## Si17.9Zr12.1Li6.6O63.4 glass
ML-r2SCAN+rVV10 results
remark: a learned potential made the glass
energy of formation: -3.1 eV per atom

## P4/mbm YB4(100) on P4/mmm CuAu(110)
ML-r2SCAN+rVV10 results
remark: this method failed a lab check
work of separation: 2.7 J/m2